| formula | space group | case | method | remark | result |
|---|---|---|---|---|---|
| CuAuP | P4/nmm | - | ML-r2SCAN | - | ρ(300 K) 25.1 uOhm cm |
| Cd2CoAsS6 | P4_2/m | - | ML-vdW-DF3-opt2 | - | formation energy from the elements -0.29 eV atom⁻¹ |
| PbSn3Te4 | Pm-3m | neutral missing Te atom, Te-rich chemical potentials | ML-r2SCAN+rVV10 | - | energy of formation 2.25 eV |
| monolayer Bi2Se3 on RuAl(110) | - | - | ML-r2SCAN+rVV10 | - | work per unit area to rigidly separate the interface 3.25 J/m2 |
| Ti2ON2 | I4/mmm | missing O atom | ML-DD-RSH-CAM | further charges may be stable | (1+/0) donor level above the valence band 2.17 eV |
| amorphous 32.5Ta2O5-45HfO2-22.5TiO2 (mol%) | - | - | ML-r2SCAN+rVV10 | a learned potential made the glass | elastic modulus 111 GPa |
| SrLa2Cu2 | P4/mbm | - | ML-HSE06 | - | predicted bandgap energy 0.00 eV |
| GaN with an a-Lu0.8B0.2O0.91N0.39 overlayer | - | - | ML-r2SCAN with hybrid band edges | a learned potential made the glass; this method failed a lab check | conduction-band offset ΔE_c (barrier for electrons) 1.33 eV |
| Nb4MoS8 | P63/mmc | neutral S vacancy, S-rich | ML-r2SCAN+rVV10 | - | energy of formation 3.69 eV |
| W(111) contact to 1L-WSe2 | - | - | ML-r2SCAN+rVV10 with HSE06 band edges | this method failed a lab check | n-type Schottky barrier height 0.70 eV |
| amorphous In63Si23Al14 oxide | - | - | ML-r2SCAN+rVV10 | a learned potential made the glass | formation energy E_f -2.27 eV atom⁻¹ |
| MnV2Se4 | P-3m1 | - | ML-r2SCAN | - | formation energy from the elements -0.91 eV atom⁻¹ |
| P63/mcm Hf5Ge3(10-10) on F-43m AlSb(100) | - | - | ML-r2SCAN+rVV10 with HSE06 band edges | this method failed a lab check | n-type Schottky barrier height 1.02 eV |
| Hf3CoIrCuInSb2(01-12) slab | R3 | - | ML-r2SCAN | - | E_surf 1.77 J/m2 |
| Pd2PbBi(11-1) slab | Cm | - | ML-r2SCAN | - | work function Φ 4.10 eV |
| film of Pd on Si(100), with segregated Pt | - | - | ML-r2SCAN | - | γ_int -3.69 J/m2 |
| AgNa5Te8 | C2 | - | ML-HSE06 | - | predicted bandgap energy 0.86 eV |
| Ge8Te21Se8S3 | P3 | - | ML-r2SCAN+rVV10 | - | formation energy from the elements -0.09 eV atom⁻¹ |
| InGaSb2(100) (P-4m2) [zincblende (110)] grown on MgTe(11-20) (P6_3mc), fit 3 | - | - | ML-r2SCAN+rVV10 with HSE06 band edges | - | valence band step from MgTe to InGaSb2 1.51 eV |
| Na4MgGe2S6 | C2 | - | ML-r2SCAN+rVV10 | - | isotopically pure average lattice thermal conductivity at 300 K (r2SCAN, BTE) 1.62 W/(m K) |
| a-Co59N32Zn9 | - | - | ML-r2SCAN | a learned potential made the glass; the modulus is about 15% above a fully relaxed glass's | elastic modulus 135 GPa |
| a-Y82H13C5 (ρ = 2.200 g/cm³) | - | - | ML-r2SCAN+rVV10 | a learned potential made the glass | elastic modulus 47.8 GPa |
| β-(In0.125Ga0.875)2O3–β-AlIn0.25Ga0.75O3 heterointerface, coherently strained to (001)-oriented β-Al0.5Ga1.5O3 | - | - | an ML model of a dielectric-dependent hybrid + SOC | this method failed a lab check | conduction band step from β-In0.25Ga1.75O3 to β-AlIn0.25Ga0.75O3 0.72 eV |
| LaMo2SbO9 | C2/c | Ca on the La site | an ML model of the study of a defect (r2SCAN, against HSE06's band edges, with one trapped carrier's self-interaction removed) | further charges may be stable | defect formation energy at mid-gap under the most favorable growth conditions 0.85 eV |